Crystal, Symmetry, Theory, Elastic constant (C33) [GPa]
Mg2SrWO6, C2/m, ML-DFT-r2SCAN, 200
tetragonal Ca2ScCo4Sb3, P-4m2, ML-DFT-r2SCAN, 128